Estimates, from a fitted model

# ML-estimated band gap [electronvolts]; ML-estimated Debye temperature [K]
Ni<sub>0.07</sub>Mg<sub>0.93</sub>O, 5.42, 922
SrIr<sub>4</sub>Al<sub>2</sub>Ge<sub>4</sub>, 0.39, 281
CsCu<sub>2</sub>SeS<sub>6</sub>, 1.93, 211
Ba<sub>3</sub>SrIrO<sub>6</sub>, 0.80, 295
Li<sub>6</sub>Ba<sub>3</sub>Si<sub>4</sub>Cd<sub>4</sub>S<sub>18</sub>, 3.53, 289
GdGeO3, 4.73, 392
SrSn<sub>0.99</sub>Sc<sub>0.01</sub>O<sub>3</sub>, 4.31, 507
Ba5YTm6BiTe17, 1.10, 179
K4H3BrO3 (P21/m), 5.07, 227
In<sub>2</sub>Ag<sub>2</sub>SnHgS<sub>7</sub>, 1.73, 199
Ni<sub>0.7</sub>Pd<sub>0.3</sub>S (P4<sub>2</sub>/m), 0.47, 335
Sr<sub>3</sub>Tm<sub>6</sub>Tl<sub>2</sub>O<sub>15</sub>, 3.47, 366
Sn<sub>0.09</sub>Ge<sub>0.91</sub>S, 1.52, 260
BaSrSn<sub>2</sub>P<sub>2</sub>S<sub>10</sub>, 2.71, 231
Ba2InScO5, 3.75, 360
Al0.13Ga0.87Sb, 0.87, 273
BiPbO2F, 2.76, 196
In2BiBr6, 2.72, 120
In<sub>1.5</sub>Al<sub>0.5</sub>HgSe<sub>4</sub>, 1.66, 179
Cu<sub>3</sub>AgRhS<sub>4</sub>, 0.83, 249
La<sub>0.83</sub>Y<sub>0.17</sub>H<sub>3</sub>, 2.06, 412
Si<sub>1.9</sub>Ge<sub>0.1</sub>H<sub>6</sub>C<sub>3</sub>Cl<sub>4</sub>, 5.01, 202
K2NiGe, 0.91, 171
Al<sub>0.99</sub>Ga<sub>0.01</sub>As, 2.23, 391